Neural-network predictions for possibly hypothetical materials:

When In2Pt4AuGa3 [Pm] is calculated with ML-r²SCAN, the mean imaginary dielectric constant ε₂ due to interband transitions at wavelengths of 800 to 2500 nm is 34.5. When Ni4Zn3Si [P4/mmm] is calculated with ML-r²SCAN, the mean imaginary dielectric constant ε₂ due to interband transitions at wavelengths of 800 to 2500 nm is 25.8.